# Estimates from a network trained on simulations for possibly hypothetical materials

formula, functional, remark, average cation coordination number
amorphous La49Y35Nb16 oxide, ML-r²SCAN+rVV10, a learned potential made the glass, 6.5
amorphous Si0.59Ca0.41O1.117N0.315, ML-r²SCAN+rVV10, a learned potential made the glass, 4.9
amorphous Al48Ni28Hf24 oxide, ML-r²SCAN+rVV10, a learned potential made the glass, 5.1
amorphous B57Al23Si14P6 oxide, ML-r²SCAN+rVV10, a learned potential made the glass, 3.5